Estimates for ideal, clean interfaces

- Fd-3m ZrW2(111) on Pm-3m Ca3PN(110): surrogate r2SCAN+rVV10 (remark: this method failed a lab check: work of separation) interfacial work of separation 2.18 J m-2
- Fe3Si(100)/BaSnO3(100) interface: surrogate r2SCAN+rVV10 (remark: this method failed a lab check: work of separation) interfacial work of separation 3.17 J m-2
- Pd4Se(100)/NiMnSb(110) interface: surrogate r2SCAN+rVV10 interfacial work of separation 3.21 J m-2
- ZrMo2(111)/Si2N2O(110) interface: surrogate r2SCAN+rVV10 (remark: this method failed a lab check: work of separation) interfacial work of separation 3.15 J m-2
- TiSi(001)/Cu3Sn(021) interface: surrogate r2SCAN+rVV10 interfacial work of separation 2.19 J m-2
- TlF(100)/NiSi3P4(100) interface: surrogate r2SCAN+rVV10 interfacial work of separation 0.27 J m-2
- TmAu(110)/Nb3Te(110) interface: surrogate r2SCAN+rVV10 interfacial work of separation 3.02 J m-2
- I4/mmm TiAl3(112) on R-3m Y2C(0001): surrogate r2SCAN+rVV10 interfacial work of separation 2.48 J m-2
- Y2BiO2(101)/GaP(111)B interface: surrogate r2SCAN+rVV10 (remark: this method failed a lab check: work of separation) interfacial work of separation 1.63 J m-2
- Nb2C(100)/TmN(100) interface: surrogate r2SCAN+rVV10 (remark: this method failed a lab check: work of separation) interfacial work of separation 2.69 J m-2
- TiB2(10-11)/Ir3Ge7(100) interface: surrogate r2SCAN+rVV10 interfacial work of separation 2.66 J m-2
- PrCd(110)/LaSeF(10-10) interface: surrogate r2SCAN+rVV10 (remark: this method failed a lab check: work of separation) interfacial work of separation 0.92 J m-2